Neural-network predictions for real and hypothetical materials (not first-principles results):

We ran ML-r2SCAN+rVV10 on Al3Sc(111) on Mo2N(100) (anti-anatase structure) (remark: this method failed a lab check) and found that its work of separation is 2.99 J/m².
When amorphous Sb37Zr13Se50 is calculated with ML-r2SCAN+rVV10 (remark: a learned potential made the glass), the formation energy is -0.42 eV/atom.
When the β-Al0.5In0.25Ga1.25O3/β-Ga1.25Al0.75O3 heterojunction, coherently strained to (001)-oriented β-Al1.25In0.25Ga0.5O3 is calculated with an ML model of a dielectric-dependent hybrid with spin–orbit coupling (remark: this method failed a lab check), the electron barrier from the first layer into the second is 0.49 eV.
When Y3MgCu3 in Cmcm is calculated with ML-r²SCAN, the predicted band gap is 0.00 eV.
We ran ML-r2SCAN+U on orthorhombic FeCr3As2O12 in Pmn21, #31 (remark: without LO-TO splitting) and found that its top optical phonon is 839 cm-1.
We ran ML-r2SCAN+rVV10 with HSE06 band edges on monolayer Bi2Te3 on W(111) (remark: this method failed a lab check) and found that its electron barrier is -0.69 eV.
When Si2CuN in Cmcm is calculated with ML-r²SCAN, the bulk modulus is 144 GPa.
We ran ML-r2SCAN+rVV10 on amorphous As33Ge9Te40Se18 (remark: a learned potential made the glass) and found that its formation energy is 0.05 eV/atom.
We ran ML-r²SCAN on Ca3V on amorphous SiO2 (remark: a learned potential made the glass) and found that its unrelaxed work of separation is 3.11 J/m².
When tetragonal Li2SnIn(102) in P4/mmm, #123 is calculated with ML-r²SCAN, the work function is 3.82 eV.
We ran ML-r2SCAN+rVV10 on orthorhombic ZrK2S4 in C2221, #20 and found that its energy of formation is -1.49 eV/atom.
When the (20-3) surface of Ge3Au6Cd in P21/m is calculated with ML-r²SCAN, the work function is 4.66 eV.
When the In0.125Ga0.875As0.8125Sb0.1875/In0.875Al0.125As0.3125P0.6875 heterojunction, coherently strained to (001)-oriented InP is calculated with ML-HSE06 with spin–orbit coupling (remark: this method failed a lab check), the electron barrier from the first layer into the second is 0.15 eV.
We ran ML-HSE06 on a learned potential's paths on N migration by the vacancy mechanism in Y4N2Te3 in Pnnm (charge: 2, path: the easiest) and found that its migration barrier is 1.45 eV.
When rhombohedral Ca5SrSb in R-3, #148 is calculated with ML-r2SCAN+rVV10, the shear modulus is 10.8 GPa.
When hexagonal Au4Pt8In3Ba3(10-10) in P63/m, #176 is calculated with ML-r²SCAN, the surface energy is 0.90 J/m2.
When a substitutional Cl impurity at the Se site in tetragonal ordered MgTe0.75Se0.25 in P-4m2, #115 is calculated with an ML model of the study of a defect (r2SCAN, against HSE06's band edges) (remark: further charges may be stable), the defect's formation energy in mid-gap, under the growth that favours it is 0.23 eV.
When monoclinic CeKSiSe4 in P21, #4 is calculated with ML-r2SCAN+rVV10 and HSE06, the electronic permittivity is 4.62.
We ran ML-r2SCAN+rVV10 with HSE06 band edges on Fm-3m PbSe(100) on I41/a BaAu2O4(112) and found that its valence offset (film less substrate) is 1.67 eV.
We ran ML-RPBE on monoclinic NiNb3Si2(100) in C2/c, #15 and found that its adsorption energy of H by RPBE is -0.66 eV.
When monoclinic FrAsBrF3(20-1) in C2/m, #12 is calculated with ML-r²SCAN, the ionization energy is 6.31 eV.
We ran ML-r2SCAN+rVV10 on Pb(111) on TaB(101) (CrB structure) (remark: this method failed a lab check) and found that its work of separation is 1.87 J/m².
When orthorhombic Ni2LaCa(001) in Amm2, #38 is calculated with ML-r²SCAN, the surface energy is 0.53 J/m2.
We ran ML-r²SCAN on orthorhombic Be4SiN4(101) in Pmma, #51 and found that its ionization energy is 4.96 eV.
When non-crystalline Si25.2Ta7.5O63.2N4 is calculated with ML-r²SCAN (remark: a learned potential made the glass), the formation energy is -2.77 eV/atom.
When non-crystalline Se-In-Te (42 at.% In and 9 at.% Te, balance Se) is calculated with ML-r2SCAN+rVV10 (remark: a learned potential made the glass), the Young's modulus is 35.1 GPa.
When tetragonal V8Cs12Br9Cl27 in I-4m2, #119 is calculated with ML-r2SCAN+U+rVV10, the mean electron mass is 24.0 m_e.
We ran ML-r2SCAN+U on orthorhombic MnIn3Nb4O16 in Pmn21, #31 and found that its mean electron mass is 4.0 m_e.
When triclinic Zn3Li5NaS6 in P1, #1 is calculated with ML-r²SCAN, the mean electron mass is 0.32 m_e.
We ran ML-r²SCAN on Yb on α-Ga2O3(0001) and found that its interface energy is -6.57 J/m².
When a Sc vacancy in monoclinic ScGd2Rb3O6 in C2/m, #12 (in the growth environment that most promotes this defect) is calculated with ML-r2SCAN with HSE06 band edges (remark: further charges may be stable), the formation energy with Fermi level in mid gap is 1.20 eV.
When orthorhombic WTaSi in Fmmm, #69 is calculated with ML-r²SCAN, the energy of formation is -0.38 eV/atom.